| formula | space group | system | functional | remark | result |
|---|---|---|---|---|---|
| InNi2CoSc4 | R-3m | - | ML-r²SCAN | - | resistivity times mean free path along worst axis 27 ×10⁻¹⁶ Ω m² |
| a-Sb0.3C0.31O0.07H0.32 (1.988 g/cc) | - | - | ML-r2SCAN+rVV10 | a learned potential made the glass; the potential biases the coordination | mean coordination 3 |
| Mg5TeSe4 | P-3 | (0001)-oriented surface | ML-r2SCAN+rVV10 | - | tensile surface stress averaged over directions 0.3 N/m |
| IrMgSc | P-62m | - | ML-r²SCAN | - | states at Fermi level 0.44 per eV per atom |